Properties predicted by machine learning for known or invented materials (not calculations):

Calculations on Be(0001) on Ta2O5(100) (B-type pentoxide structure) with ML-r2SCAN+rVV10 (remark: this method failed a lab check) yield a separation work of 0.87 J/m^2.

Calculations on ScHf3N5 in P6_3/mmc, #194 with ML-r2SCANh yield a low-frequency dielectric constant of 32.7.

With ML-r2SCAN+rVV10, we obtain for amorphous Ti80La20 oxide (remark: a learned potential made the glass) a density of 4.54 g/cm3.

With ML-r2SCAN meta-GGA, we obtain for Zn2AlC(001) surface in Pnma, #62 a surface formation energy of 1.00 J/m^2.